Properties predicted by machine learning for known or invented materials (not first-principles results).

NbC(100)/1L-GaS contact / ML-r2SCAN+rVV10 with HSE06 band edges (remark: this method failed a lab check) / Schottky barrier height for electrons 0.29 eV
Cu(110)/1L-SnS contact / ML-r2SCAN+rVV10 with HSE06 band edges (remark: this method failed a lab check) / Schottky barrier height for electrons 0.72 eV
monolayer PtS2 on VSe2 / ML-r2SCAN+rVV10 with HSE06 band edges (remark: this method failed a lab check) / Schottky barrier height for electrons 0.94 eV
W(110)/1L-WSe2 contact / ML-r2SCAN+rVV10 with HSE06 band edges (remark: this method failed a lab check) / Schottky barrier height for electrons 0.77 eV